Within ML-r²SCAN on a learned potential's paths, Zr diffusing interstitially in Si₂Zr₃ in Fmmm (path: the easiest) is found to have a migration barrier of 0.65 eV.
Within ML-r²SCAN+U, CaCdFeAlO5 in P212121 is found to have an electron effective mass of 5.4 m_e.
Within ML-r²SCAN+rVV10, non-crystalline Si₄₅Ge₃₀Te₂₅ (remark: a learned potential made the glass) is found to have a formation energy of 0.14 eV/atom.
The (011) face of Mo₂O₅Sn in P2₁/c was studied in ML-r²SCAN+rVV10, where its work function equals 4.51 eV.